Approximate values: calculated results with some random noise added.

Approximate r2SCAN meta-GGA predicts the 3D migration barrier for bromine interstitial migration in GaAs (-1 charge state) to be about 0.8 eV.
Approximate HSE06 hybrid DFT predicts the barrier to migration in the [0 1 0] direction for vacancy-assisted diffusion of substitutional carbon on oxygen sites in β-Ga$_{2}$O$_{3}$ (neutral) to be 3.23 eV.
Based on approximate r2SCAN meta-GGA, the barrier to migration in the [0 0 1] direction for B migration by the interstitial mechanism in SiO2 (P3221, α-quartz, charge +3) is estimated at 0.9 eV.
The approximate HSE06 hybrid DFT value of the 3D migration barrier for vacancy-assisted diffusion of substitutional selenium on phosphorus sites in InP (+2 charge state) (remark: The guest and the vacancy have formal charges of one sign, so they may repel, and be kept together only by the definition) is about 1.81 eV.
Approximate r2SCAN meta-GGA predicts the barrier to migration along the (0 0 1) plane for arsenic interstitial migration in hexagonal La$_{2}$O$_{3}$ (+3 charge state) (remark: The lowest form's or the saddle's largest moves, in the smaller cell and then in HSE06, add up to over 0.8 Å, so HSE06's value is less sure) to be 2.86 eV.
Using approximate r2SCAN meta-GGA, we find that the barrier to migration in the [0 1 0] direction for Ti migration by the vacancy mechanism in Ga2O3 (C2/m, β-phase, on Ga's site, paired with a vacancy of Ga, charge -2) is about 2.1 eV.
Approximate r2SCAN meta-GGA | vacancy-assisted diffusion of substitutional gold on nickel sites in fluorite-type NiSi$_{2}$ (remark: In r2SCAN the search met a form with two or more host atoms on other elements' sites, 3.1 eV under the path's top) | 3D migration barrier | about 3.63 eV
Within approximate r2SCAN meta-GGA, the barrier to migration in the [0 0 1] direction for germanium interstitial migration in ordered ferroelectric Hf$_{0.5}$Zr$_{0.5}$O$_{2}$ (neutral) comes to 1.70 eV.
Approximate r2SCAN meta-GGA puts the barrier to migration in the [0 0 1] direction for nitrogen interstitial migration in orthorhombic YF$_{3}$ (-3 charge state) (remark: r2SCAN's barrier changed by +0.31 eV from the smaller supercell to the larger, so it may not be converged in the cell's size) at 1.25 eV.
System: Ti migration by the interstitial mechanism in YF3 (Pnma, orthorhombic, charge +4); functional: approximate HSE06 hybrid DFT; barrier to migration in the [0 1 0] direction: about 1.29 eV.
Q: What is the approximate r2SCAN meta-GGA barrier to migration in the [1 0 0] direction for palladium interstitial migration in ordered ferroelectric Hf$_{0.5}$Zr$_{0.5}$O$_{2}$ (neutral)? A: 0.41 eV.
